Surrogate-model predictions

We ran ML-estimated r2SCAN+rVV10 on PbF2(111) on BaCu2Se2(101) and found that its work of separation is 0.88 J/m².
When YCu5(0001) on FeNi(001) is calculated with ML-estimated r2SCAN+rVV10, the work of separation is 3.26 J/m².
When Ti2GaC(0001) on Cs2TeCl6(100) is calculated with ML-estimated r2SCAN+rVV10 (remark: this method failed a lab check: work of separation), the work of separation is 0.75 J/m².
When Ti2Se(100) on Ac(111) is calculated with ML-estimated r2SCAN+rVV10, the work of separation is 2.13 J/m².
We ran ML-estimated r2SCAN+rVV10 on RuAl(110) on TeO2(101) (paratellurite structure) (remark: this method failed a lab check: a work of adhesion's change between two substrates) and found that its work of separation is 1.25 J/m².
When Ce(001) in contact with TaC(001) is calculated with ML-estimated r2SCAN+rVV10 (remark: this method has passed no lab check, and failed one on pairs that react), the work of separation is 2.43 J/m².
When I4/mmm NbPd3(001) on Imm2 SrSi6N8(010) is calculated with ML-estimated r2SCAN+rVV10 (remark: this method failed a lab check: work of separation), the work of separation is 2.85 J/m².
We ran ML-estimated r2SCAN+rVV10 on Mo(110) on ZnSiN2(120) (remark: this method failed a lab check: work of separation) and found that its work of separation is 3.32 J/m².